{"compound": "ScMgPd4Ga2", "space_group": "C2/c, no. 15", "method": "ML-r²SCAN", "permittivity at 633 nm (ε2)": 11.6}
{"compound": "Fe2GeTe2P4O17", "space_group": "P-3m1, no. 164", "method": "ML-r2SCAN+U shifted to the HSE06 gap", "refractive index at 589 nm": 1.92}